* Sb (0001)/Ti-terminated Ti2AlC (0001) interface: ML-r2SCAN+rVV10 (remark: this method failed a lab check) work of separation (WoS) 2.18 J/m2
* Na (110)/Hf-terminated SrHfO3 (010) interface: ML-r2SCAN+rVV10 (remark: this method failed a lab check) work of separation (WoS) 0.81 J/m2
* Au (111)/ThO2 (110) interface: ML-r2SCAN+rVV10 (remark: this method failed a lab check) work of separation (WoS) 0.81 J/m2
* Tl(0001) on TaSi2(0001) (C40 structure): ML-r2SCAN+rVV10 (remark: this method failed a lab check) work of separation (WoS) 1.49 J/m2
* Ru (0001)/Ti-terminated Ti5Si3 (0001) interface: ML-r2SCAN+rVV10 (remark: this method failed a lab check) work of separation (WoS) 4.52 J/m2
* RuAl (110)/ZrSi (111) interface: ML-r2SCAN+rVV10 (remark: this method failed a lab check) work of separation (WoS) 3.66 J/m2
* RuAl (110)/YAlO3 (001) interface: ML-r2SCAN+rVV10 (remark: this method failed a lab check) work of separation (WoS) 1.70 J/m2
* Ru (0001)/Li2O (111) interface: ML-r2SCAN+rVV10 (remark: this method failed a lab check) work of separation (WoS) 0.68 J/m2
* Pb(001) on YF3(010) (β-YF3 structure): ML-r2SCAN+rVV10 (remark: this method failed a lab check) work of separation (WoS) 0.25 J/m2
* Os (0001)/graphite-type C (0001) interface: ML-r2SCAN+rVV10 (remark: this method failed a lab check) work of separation (WoS) 0.62 J/m2
* Cr (110)/TiSi-terminated Ti5Si3 (0001) interface: ML-r2SCAN+rVV10 (remark: this method failed a lab check) work of separation (WoS) 3.74 J/m2
* Tl(0001) on MoB(110) (α-MoB structure): ML-r2SCAN+rVV10 (remark: this method failed a lab check) work of separation (WoS) 1.54 J/m2
* Li(110) on Si-ended RuSi(111) (caesium chloride structure): ML-r2SCAN+rVV10 (remark: this method failed a lab check) work of separation (WoS) 2.31 J/m2
* Bi (0001)/α-cristobalite-type SiO2 (001) interface: ML-r2SCAN+rVV10 (remark: this method failed a lab check) work of separation (WoS) 0.75 J/m2
* Rh (111)/Ga-terminated Ti2GaC (0001) interface: ML-r2SCAN+rVV10 (remark: this method failed a lab check) work of separation (WoS) 4.53 J/m2
* Re (0001)/PbF2 (110) interface: ML-r2SCAN+rVV10 (remark: this method failed a lab check) work of separation (WoS) 0.77 J/m2
* Cu3Au (111)/C54-type TiSi2 (001) interface: ML-r2SCAN+rVV10 (remark: this method failed a lab check) work of separation (WoS) 2.93 J/m2
* Al3Sc (111)/Ti2N (111) interface: ML-r2SCAN+rVV10 (remark: this method failed a lab check) work of separation (WoS) 2.43 J/m2
* CuAu(101) on SrO-ended SrTiO3(001) (cubic perovskite structure): ML-r2SCAN+rVV10 (remark: this method failed a lab check) work of separation (WoS) 0.82 J/m2
* Ag (001)/Y-terminated YB2 (11−21) interface: ML-r2SCAN+rVV10 (remark: this method failed a lab check) work of separation (WoS) 1.94 J/m2
* V (110)/ZrN (001) interface: ML-r2SCAN+rVV10 (remark: this method failed a lab check) work of separation (WoS) 3.31 J/m2
* TiN (001)/LiCl (110) interface: ML-r2SCAN+rVV10 (remark: this method failed a lab check) work of separation (WoS) 0.47 J/m2
* Rh (001)/Mo2C (110) interface: ML-r2SCAN+rVV10 (remark: this method failed a lab check) work of separation (WoS) 4.96 J/m2
* Ni (111)/B-terminated HfB2 (0001) interface: ML-r2SCAN+rVV10 (remark: this method failed a lab check) work of separation (WoS) 5.15 J/m2